Within ML-r²SCAN, Pd4Ag2Au5 (No. 2) is found to have an average linear thermal expansivity at room temperature of 15 ppm/°C.